Ga₃GeSbAs₂ [Pmn2₁, orthorhombic] was studied in ML-r2SCAN meta-GGA, where its ion-clamped dielectric constant (r²SCAN) equals 14. Within ML-r2SCAN meta-GGA, BaIrH₅ (120) [Pna2₁, orthorhombic] (from the bulk band edges) is found to have an E_vac − E_VBM of 5.0 eV. V_O (q = 0) in CsLiTiO₃ [Cmcm, orthorhombic] (O-rich limit) was studied in ML-r2SCAN meta-GGA, where its defect formation energy equals 6.1 eV. Ta₃Rh₂PtAl₂Sb [I4̄m2, tetragonal] was studied in ML-r2SCAN meta-GGA, where its ε(0) equals 26. Within ML-r2SCAN+rVV10 with HSE06 band edges, Pm-3m BaMoO3(100) on R-3m CuAlO2(01-12) (remark: this method failed a lab check) is found to have an n-SBH of 1.7 eV. Within ML-r2SCAN+rVV10 with HSE06 band edges, orthorhombic Au₂O₃(010) on a cubic ZnGa₂O₄(110) substrate is found to have a band offset VBM(Au₂O₃) − VBM(ZnGa₂O₄) of 0.8 eV. Ca vacancy migration in Ca₇NiO₈ [P4/mmm, tetragonal] (ion charge: 2, path: the easiest) was studied in ML-HSE06 on a learned potential's paths, where its migration energy equals 1.6 eV. Within ML-r2SCAN+rVV10, amorphous Si65C19H16 at 2.300 g/cm³ (remark: a learned potential made the glass) is found to have an E-modulus of 123 GPa.